Machine-learning estimates, not calculations

A N_i interstitial beside sodium substituting for hafnium in monoclinic HfO2 (P21/c) was studied in ML-HSE06 (remark: shallow levels aren't counted), where its transition level for -1/-2 relative to the VBM equals 2.81 eV.
A complex of a Mn_Ga substitution and an yttrium atom occupying a gallium site in alpha-GaN was studied in ML-HSE06 (remark: shallow levels aren't counted), where its +2/+1 thermodynamic level (from VBM) equals 0.39 eV.
Al on the C sublattice directly beside Ag occupying one C site in beta-SiC was studied in surrogate HSE06 (remark: shallow levels aren't counted), where its 0/-1 ionization level above the VBM equals 1.34 eV.